Machine-learning estimates, not calculations

## R-3c TeO3(01-12) on Pnma GdGaO3(110)
ML-r²SCAN+rVV10 results
ideal work of separation: 2.98 J/m^2

## I4/mmm Bi2O2Se(112) on R-3 BiI3(0001)
ML-r²SCAN+rVV10 results
ideal work of separation: 0.28 J/m^2

## α-Li3N (10-10)/orthorhombic AlGaN2 (100) [wurtzite (11-20)] junction
ML-r²SCAN+rVV10 results
ideal work of separation: 3.1 J/m^2

## Pb (001) on C-terminated Ti3AlC (111)
ML-r²SCAN+rVV10 results
remark: this method has passed no lab check, and failed one on pairs that react
ideal work of separation: 1.68 J/m^2

## Au (111) on SnO2 (100)
ML-r²SCAN+rVV10 results
remark: this method failed a lab check: a work of adhesion's change between two substrates
ideal work of separation: 0.78 J/m^2

## hexagonal MoN (10-10)/orthorhombic IrSi (101) junction
ML-r²SCAN+rVV10 results
ideal work of separation: 2.93 J/m^2

## cubic ScB12 (100)/CsCl-type NdCd (100) junction
ML-r²SCAN+rVV10 results
ideal work of separation: 4.17 J/m^2

## hexagonal TaSi2 (10-10)/tetragonal SrTiN2 (001) junction
ML-r²SCAN+rVV10 results
remark: this method failed a lab check: work of separation
ideal work of separation: 2.04 J/m^2

## Pnma YCuS2(100) on Fm-3m GeTe(100)
ML-r²SCAN+rVV10 results
ideal work of separation: 0.34 J/m^2

## cubic SnF3 (100)/orthorhombic Ag2GeS3 (010) junction
ML-r²SCAN+rVV10 results
ideal work of separation: 0.44 J/m^2

## cubic TmMg (100)/tetragonal TiAl3 (112) junction
ML-r²SCAN+rVV10 results
ideal work of separation: 2.58 J/m^2

## hexagonal Zr (10-11)/tetragonal Sn (110) junction
ML-r²SCAN+rVV10 results
ideal work of separation: 2.85 J/m^2

## cubic BaF2 (111)/PuBr3-type DyCl3 (010) junction
ML-r²SCAN+rVV10 results
ideal work of separation: 0.2 J/m^2

## Cmcm CaTi2O4(021) on Cmcm CaAg(001)
ML-r²SCAN+rVV10 results
ideal work of separation: 2.08 J/m^2

## cubic LaPt2 (110)/rutile IrO2 (100) junction
ML-r²SCAN+rVV10 results
ideal work of separation: 3.31 J/m^2

## monoclinic HfTe3 (001)/cubic CsCl (110) junction
ML-r²SCAN+rVV10 results
remark: this method failed a lab check: work of separation
ideal work of separation: 0.3 J/m^2

## tetragonal MoSi2 (001)/rhombohedral RbLaSe2 (10-14) junction
ML-r²SCAN+rVV10 results
remark: this method failed a lab check: work of separation
ideal work of separation: 0.82 J/m^2

## hexagonal InN (11-20)/cubic PbTiO3 (110) junction
ML-r²SCAN+rVV10 results
ideal work of separation: 1.4 J/m^2

## Na(110) on MoB(112) (α-MoB structure)
ML-r²SCAN+rVV10 results
remark: this method has passed no lab check, and failed one on pairs that react
ideal work of separation: 1.47 J/m^2

## orthorhombic ThS2 (100)/cubic CsPbBr3 (100) junction
ML-r²SCAN+rVV10 results
ideal work of separation: 0.54 J/m^2

## tetragonal CuAl2 (101)/cubic CaO (100) junction
ML-r²SCAN+rVV10 results
remark: this method failed a lab check: work of separation
ideal work of separation: 0.95 J/m^2

## cubic LaZn (110)/B2 ErMg (111) junction
ML-r²SCAN+rVV10 results
ideal work of separation: 1.98 J/m^2

## I4/mcm Hf2Ge(112) on P63mc GaN(10-10)
ML-r²SCAN+rVV10 results
remark: this method failed a lab check: work of separation
ideal work of separation: 3.23 J/m^2

## tetragonal FeNi (101)/bcc Li (100) junction
ML-r²SCAN+rVV10 results
ideal work of separation: 2.01 J/m^2